Compound	Space group	System	Method	Formation enthalpy [eV]
CuMg4O5	C2	neutral O vacancy, O-rich	ML-r²SCAN	4.02
ZrAu8C7	R-3m	neutral C vacancy, C-rich	ML-r²SCAN	0.90